Approximate values from a learned model for possibly hypothetical materials (not calculations).

magnesium scandium sulfide (P2/m) by ML-r²SCAN → static dielectric constant 17.7
rubidium tellurate (P21/c) by ML-r2SCAN and r2SCAN+rVV10 → static dielectric constant 6.9
V6N4Cl12O5F8 (P42/m) by ML-r2SCAN+U and PBEsol+U → static dielectric constant 5.99
TlInSe2 (I-42d) by ML-r2SCAN and r2SCAN+rVV10 → static dielectric constant 19.6
Cu3Ni16O19 (R3) by ML-r2SCAN+U → static dielectric constant 13.2
Nb3W(PO4)6 (R3) by ML-r2SCAN+U and HSE06 → static dielectric constant 9.6
WAs2O7 (P1) by ML-r2SCAN+U and HSE06 → static dielectric constant 11.6
C4HN5 (P21/c) by ML-r²SCAN → static dielectric constant 3.64
CaMgGe2As4 (R-3m) by ML-r²SCAN → static dielectric constant 21.1
GePtO4 (P213) by ML-r2SCANh → static dielectric constant 9.6
BaSiAg2Te2Se2 (I222) by ML-r2SCAN and r2SCAN+rVV10 → static dielectric constant 12.7
V9As3Pb4O28 (Pmmn) by ML-PBEsol+U → static dielectric constant 19.6
BaLaScTiO6 (P1) by ML-r²SCAN → static dielectric constant 48.0
Na2YPuS4 (P2/m) by ML-r2SCAN and r2SCAN+rVV10 → static dielectric constant 13.5
Tm2ReS5 (P4/n) by ML-r2SCAN and r2SCAN+rVV10 → static dielectric constant 18.4
Y3MnAlS7 (P63) by ML-r2SCAN and HSE06 → static dielectric constant 15.9
Rb2CaLaV2SiO10 (P-1) by ML-r2SCAN0 → static dielectric constant 9.5
Pb3SnTe4 (I4/m) by ML-r²SCAN → static dielectric constant 204
Ca3MoO6 (R-3) by ML-r2SCANh → static dielectric constant 14.5
Ba5La2Y3In5O20 (P-1) by ML-r²SCAN → static dielectric constant 24.1
Sb3Al (P-4m2) by ML-r2SCANh → static dielectric constant 13.5
RaTiO3 (Cmc21) by ML-r²SCAN → static dielectric constant 42.6
Sr3W2O9 (R-3c) by ML-r2SCANh → static dielectric constant 17.8
Cs3Rb3Sc2P4O16 (Pc) by ML-r²SCAN → static dielectric constant 8.4